At the ML-r²SCAN+U level, CaCuTi2O6 (C2/m) shows a magnetisation of 0.00 T.
According to ML-r²SCAN+rVV10, Ti4Ni3Bi8Pd (P-31m) has an interband ε2 (3 eV) of 20.